Surrogate-model predictions

| compound | system | method | result |
|---|---|---|---|
| 2H-AlN | substitutional Zn on the Al sublattice beside Te in place of one N atom | surrogate HSE06 | complex binding energy with E_F at mid-gap 1.17 eV |
| polar orthorhombic HfO2 | Fe at an interstitial site directly beside the F_O substitutional defect | ML-predicted HSE06 | binding energy of the pair in charge state +3 -0.3 eV |